Surrogate-model predictions

Within estimated hybrid DFT (HSE06), W migration by the interstitial mechanism in SiC in P63mc (4H, charge +2) is found to have a migration barrier of 2.98 eV. Within ML-hybrid DFT (HSE06), Iᵢ diffusion in CdTe (cadmium telluride) in F-43m, no. 216 (zinc-blende, q = +3) is found to have a migration barrier of 1.03 eV.